Machine-learning estimates, not calculations

Task: estimate the ML-predicted r²SCAN+rVV10 result for P-3m1 HfTe2(0001) on R3m MoS2(0001) (remark: this method failed a lab check: work of separation).
Answer: work of separation 0.3 J/m²

Task: estimate the ML-predicted r²SCAN+rVV10 result for a P-3m1 CaMg2N2(0001)/Fm-3m GeTe(100) junction.
Answer: work of separation 0.9 J/m²